Rough figures, taken from calculations and perturbed at random

According to approximate HSE06, a complex of Zn occupying one Si site and the N-on-Si substitution at nearest-neighbour separation in c-Si has a neutral binding energy of 1.77 eV. At the approximate HSE06 level, Al at a Si site beside an Al atom occupying a Si site in α-quartz SiO2 shows an association energy for Al_Si(-1) + Al_Si(-1) → Al_Si–Al_Si(-2) of -1.48 eV. According to approximate HSE06, one Mg atom in place of a host In atom with Mg substituting for In as its nearest neighbour in bixbyite In2O3 (remark: the host may rearrange around Mg_In–Mg_In(+1); the host may rearrange around Mg_In(+1)) has a defect-pair binding energy for Mg_In(0) + Mg_In(+1) → Mg_In–Mg_In(+1) of 1.57 eV. According to approximate HSE06, a complex of B substituting for Ga and a Li_i interstitial in wurtzite GaN has a binding energy of the neutral pair of -0.09 eV.